These calculated values have been blurred a little, so none is exact.

Turning to a missing In atom (V_In) in bixbyite indium oxide (Ia3̄, #206), the approximate DFT-HSE06 metastable transition level above valence band (-1/-2) amounts to about 2.34 eV.
For the Si–Si complex (Si_N–Si_N) in β-silicon nitride, the approximate DFT-r2SCAN metastable transition level above valence band (0/-1) is 4.37 eV.
The predicted metastable transition level above valence band (+2/+1) for the Si–O complex (Si_Ga–O_P) in zinc-blende gallium phosphide (F4̄3m, #216), using approximate DFT-HSE06, is about 1.20 eV.
[approximate DFT-r2SCAN] The metastable transition level above valence band (+1/0) for a vacancy of As next to interstitial H in zinc-blende GaAs (F-43m) (remark: v_As–H_i can rearrange into a lower defect) is about 0.79 eV.
What does approximate PBE0 give for the metastable transition level above valence band (+1/0) of the Ca–C complex (Ca_Zr–C_O) in monoclinic zirconia (remark: the host may rearrange around C_O–Ca_Zr(+1))? about 4.06 eV.
For the H–F complex (Hᵢ–F_S) in 2H-molybdenum disulfide, approximate DFT-HSE06 gives the metastable transition level above valence band (+2/+1) as 0.79 eV.
Entry for the Sc–La complex (Sc_Zr–La_Zr) in monoclinic zirconia (P2₁/c, #14): approximate DFT-r2SCAN metastable transition level above valence band (-1/-2) = about 0.92 eV.
The approximate DFT-HSE06 value of the metastable transition level above valence band (+2/+1) for the Ga–Ga complex (Ga_Sn–Ga_Sn) in alpha-tin monoxide is about 0.56 eV.
The approximate DFT-r2SCAN data give the metastable transition level above valence band (+4/+3) for the N–F complex (N_O–F_O) in hafnium silicate (I4₁/amd, #141) as -1.03 eV.
[approximate DFT-HSE06] The metastable transition level above valence band (+6/+5) for C on O's site next to interstitial H in HfZrO4 (Pc, an ordered alloy) is 0.95 eV.
Note that the approximate DFT-HSE06 metastable transition level above valence band (-1/-2) for the N–La complex (N_O–La_Zr) in HZO (Pc, #7, chemically ordered alloy) is about 2.1 eV.
Property: metastable transition level above valence band (+2/+1); system: Ge on Al's site next to Hf on Al's site in α-Al2O3 (R-3c); approximate DFT-HSE06 value: about 5.0 eV.
